Estimates for ideal, clean interfaces

Q: What does surrogate r²SCAN+rVV10 give for RbO(011) covered by Ag$_{3}$Sn(001) (remark: this method failed a lab check: work of separation)?
A: The work of separation is 0.48 J/m².

Q: What does surrogate r²SCAN+rVV10 give for Rh(111) on WSi-ended W5Si3(110) (W5Si3 structure) (remark: this method has passed no lab check, and failed one on pairs that react)?
A: The work of separation is 5.23 J/m².

Task: estimate the surrogate r²SCAN+rVV10 result for Ga$_{3}$PO$_{7}$(11$\bar{2}$0) covered by CoSi$_{2}$(111) (remark: this method failed a lab check: work of separation).
Answer: work of separation 2.16 J/m²

Task: estimate the surrogate r²SCAN+rVV10 result for IrO$_{2}$(110) covered by Fe$_{3}$Al$_{2}$Si$_{4}$(021).
Answer: work of separation 3.51 J/m²

Q: What does surrogate r²SCAN+rVV10 give for Fm-3m Cu(111) on R-3m KPrS2(0001) (remark: this method failed a lab check: work of separation)?
A: The work of separation is 0.41 J/m².

Q: What does surrogate r²SCAN+rVV10 give for Ag(110) covered by NbSi$_{2}$(0001)?
A: The work of separation is 2.42 J/m².

Q: What does surrogate r²SCAN+rVV10 give for YPd$_{3}$(100) covered by TiN(100)?
A: The work of separation is 2.73 J/m².

Q: What does surrogate r²SCAN+rVV10 give for Ta(111) covered by NbIr(110)?
A: The work of separation is 5.42 J/m².

Q: What does surrogate r²SCAN+rVV10 give for I41/a CaWO4(112) on P42/mnm NiF2(100)?
A: The work of separation is 0.8 J/m².

Q: What does surrogate r²SCAN+rVV10 give for P63mc GaN(0001)A on P21/m V2O5(001)?
A: The work of separation is 0.72 J/m².

Task: estimate the surrogate r²SCAN+rVV10 result for CrO$_{2}$(101) covered by TaB(010).
Answer: work of separation 4.3 J/m²

Task: estimate the surrogate r²SCAN+rVV10 result for Nb(110)/monoclinic tungsten trioxide-structured WO$_{3}$($\bar{1}$01) (remark: this method failed a lab check: a work of adhesion's change between two substrates).
Answer: work of separation 1.88 J/m²